Properties predicted by machine learning for possibly hypothetical materials (not simulated directly)

Q: What does ML-r²SCAN+U+rVV10 give for VFe2Te3P2IO15 in P-1?
A: The estimated minimum direct band gap is 1.44 eV.

Task: estimate the ML-r²SCAN+U result for Na5Mo2F13 in C2/m.
Answer: estimated minimum direct band gap 2.47 eV

Q: What does ML-r²SCAN+rVV10 give for Cs6Au3I2Br in C2/m?
A: The estimated minimum direct band gap is 3.32 eV.

Q: What does ML-r²SCAN give for Hg2ZnSe3 in I-4m2?
A: The estimated minimum direct band gap is 0.09 eV.

Q: What does ML-r²SCAN+rVV10 give for Sr2AuN in R-3m?
A: The estimated minimum direct band gap is 0.85 eV.

Task: estimate the ML-HSE result for NaCo2O4 in C2/c.
Answer: estimated minimum direct band gap 2.73 eV

Task: estimate the ML-r²SCAN result for Ho6PuO12 in R-3 (remark: 4f levels left out).
Answer: estimated minimum direct band gap 1.12 eV

Q: What does ML-HSE give for KLiRuF6 in R3m?
A: The estimated minimum direct band gap is 2.49 eV.

Q: What does ML-r²SCAN+rVV10 give for GeTeSe4 in Cm?
A: The estimated minimum direct band gap is 0.87 eV.

Task: estimate the ML-HSE result for ZnSbO4 in P2/m.
Answer: estimated minimum direct band gap 1.64 eV

Task: estimate the ML-HSE result for TlPbO2Cl in P21/m.
Answer: estimated minimum direct band gap 2.37 eV

Q: What does ML-r²SCAN+U give for Ba3ZrNi2O9 in C2?
A: The estimated minimum direct band gap is 1.51 eV.

Q: What does ML-HSE give for Cs3NaCa12O14 in Pm?
A: The estimated minimum direct band gap is 4.37 eV.

Task: estimate the ML-r²SCAN result for Sc2Se2ICl in Pm.
Answer: estimated minimum direct band gap 1.68 eV

Task: estimate the ML-HSE result for LuCuSnTe3 in Pnma.
Answer: estimated minimum direct band gap 1.39 eV

Task: estimate the ML-HSE result for K2SbCl5 in P2_1/c.
Answer: estimated minimum direct band gap 4.36 eV

Task: estimate the ML-r²SCAN+rVV10 result for Rb2NaLiO2 in Ibam.
Answer: estimated minimum direct band gap 3.27 eV

Task: estimate the ML-r²SCAN result for ZnBe4S5 in R3m.
Answer: estimated minimum direct band gap 3.97 eV

Task: estimate the ML-PBE0 result for MnIn14TiO24 in P-1.
Answer: estimated minimum direct band gap 2.05 eV

Task: estimate the ML-r²SCAN result for Hg(OH)F in P212121.
Answer: estimated minimum direct band gap 1.88 eV

Task: estimate the ML-HSE result for C32H24Cl2O14Co2 in P-1.
Answer: estimated minimum direct band gap 3.45 eV

Q: What does ML-r²SCAN+rVV10 give for Sc2S3 in Fddd?
A: The estimated minimum direct band gap is 1.45 eV.

Task: estimate the ML-r²SCAN result for Rb2Sn(ClO3)6 in R-3.
Answer: estimated minimum direct band gap 4.69 eV

Q: What does ML-r²SCAN+U+rVV10 give for Mn2O2(OH)3 in Cm?
A: The estimated minimum direct band gap is 1.08 eV.

Q: What does ML-r²SCAN+rVV10 give for UHTeI in R3m?
A: The estimated minimum direct band gap is 0.45 eV.

Q: What does ML-r²SCAN give for KInGeSe2S in P2_1/m?
A: The estimated minimum direct band gap is 1.61 eV.

Task: estimate the ML-r²SCAN+rVV10 result for Na6PbI8 in Fm-3m.
Answer: estimated minimum direct band gap 3.63 eV

Q: What does ML-r²SCAN give for PbSm2ZrO7 in P4122 (remark: 4f levels left out)?
A: The estimated minimum direct band gap is 2.52 eV.

Task: estimate the ML-r²SCAN+rVV10 result for DyHgSbS4 in C2/m (remark: 4f levels left out).
Answer: estimated minimum direct band gap 1.67 eV

Q: What does ML-HSE give for YVO4 in Fm-3m?
A: The estimated minimum direct band gap is 4.35 eV.

Task: estimate the ML-HSE result for Li2BiYTe4 in Cm.
Answer: estimated minimum direct band gap 1.89 eV

Q: What does ML-HSE give for K2Ni2Ir2I3Cl9 in P1?
A: The estimated minimum direct band gap is 2.65 eV.